Estimated by a model fitted to DFT

When the -5 state of vacancy-mediated Y_Ti (V_Ti partner) in TiO2 (anatase) is calculated with ML-predicted r2SCAN, the hopping barrier for long-range diffusion is 2.41 eV.

We ran ML-predicted HSE06 on Ca on C moving with a neighbouring V_C [+2] in 3C-SiC and found that its rate-limiting migration barrier is 5.33 eV.

We ran ML-HSE06 on manganese hopping via vacancies in ZnO in P63mc (wurtzite, on Zn's site, paired with a vacancy of Zn, charge -1) and found that its rate-limiting migration barrier is 1.4 eV.

We ran ML-predicted r2SCAN on the +1 state of interstitially diffusing Sb in SnO (tetragonal) and found that its diffusion barrier is 0.79 eV.

When the -5 state of substitutional Al on the Zr sublattice diffusing with a Zr vacancy in monoclinic ZrO2 is calculated with ML-estimated r2SCAN, the migration barrier is 2.09 eV.

When Ti_i carrying total charge +2 in bixbyite In2O3 is calculated with ML-HSE06, the kinetic barrier to long-range diffusion is 1.45 eV.

When I atom at an interstitial site in the -1 charge state in HfZrO4 (ordered ferroelectric) is calculated with surrogate r2SCAN, the activation energy for migration is 1.08 eV.

When Ni-site W with an adjacent Ni vacancy in orthorhombic NiSi is calculated with ML-estimated r2SCAN, the diffusion barrier is 2.44 eV.

We ran surrogate HSE06 on the +5 state of mobile interstitial Ta in θ-Al2O3 and found that its migration barrier is 2.42 eV.

We ran estimated r2SCAN on Hf on interstitial sites, q = +1 in orthorhombic Si2N2O and found that its migration barrier is 1.07 eV.

When the interstitial P atom carrying total charge -1 in Y2O3 in Ia-3 (bixbyite) is calculated with ML-predicted r2SCAN, the rate-limiting migration barrier is 1.31 eV.

We ran ML-r2SCAN on Ga_N + V_N complex in TiN in Fm-3m (rock-salt) and found that its migration energy is 3.6 eV.

When the -2 state of interstitial C in α-quartz SiO2 is calculated with estimated HSE06, the migration barrier is 2.1 eV.

We ran ML-predicted HSE06 on vacancy-mediated W_Cd (V_Cd partner) [-1] in zinc-blende CdTe and found that its long-range migration barrier is 1.72 eV.

We ran surrogate HSE06 on the Fe_Zn–V_Zn complex carrying total charge -3 in ZnSe (zinc-blende) and found that its hopping barrier for long-range diffusion is 1.32 eV.

We ran estimated r2SCAN on La migration by the vacancy mechanism in Sc2O3 in Ia-3 (bixbyite, on Sc's site, paired with a vacancy of Sc, charge -3) and found that its kinetic barrier to long-range diffusion is 2.93 eV.